According to ML-r2SCAN+rVV10, BaO-terminated BaTiO3 (001) (cubic perovskite structure) with a Cr (110) overlayer (remark: this method failed a lab check) has a contact angle of 137 degrees. At the ML-r2SCAN+rVV10 level, Ag(001) on Mo-ended MoC(0001) (tungsten carbide structure) (remark: this method failed a lab check) shows a contact angle of 1 degrees. At the ML-r2SCAN+rVV10 level, W(110) on SiC(10−10) (4H structure) (remark: this method failed a lab check) shows a contact angle of 86 degrees. At the ML-r2SCAN+rVV10 level, Sb(0001) on Li2O(110) (antifluorite structure) (remark: this method failed a lab check) shows a contact angle of 76 degrees. At the ML-r2SCAN+rVV10 level, Pt-terminated PtCoO2 (0001) (delafossite structure) with an Al (111) overlayer (remark: this method failed a lab check) shows a contact angle of 0 degrees. According to ML-r2SCAN+rVV10, TiAl(101) on W-ended W2B(001) (CuAl2 structure) (remark: this method failed a lab check) has a contact angle of 0 degrees. At the ML-r2SCAN+rVV10 level, BaWO4 (001) (scheelite structure) with a Sc (0001) overlayer (remark: this method failed a lab check) shows a contact angle of 79 degrees. According to ML-r2SCAN+rVV10, YAlO3 (100) (orthorhombic perovskite structure) with a V (110) overlayer (remark: this method failed a lab check) has a contact angle of 102 degrees. At the ML-r2SCAN+rVV10 level, Li(110) on HfSiO4(100) (zircon structure) (remark: this method failed a lab check) shows a contact angle of 8 degrees. According to ML-r2SCAN+rVV10, W(110) on Sb2O3(100) (valentinite structure) (remark: this method failed a lab check) has a contact angle of 139 degrees. At the ML-r2SCAN+rVV10 level, CoSi (110) (FeSi structure) with a TiAl (101) overlayer (remark: this method failed a lab check) shows a contact angle of 46 degrees. According to ML-r2SCAN+rVV10, HfGeO4 (001) (scheelite structure) with a Mo (110) overlayer (remark: this method failed a lab check) has a contact angle of 110 degrees.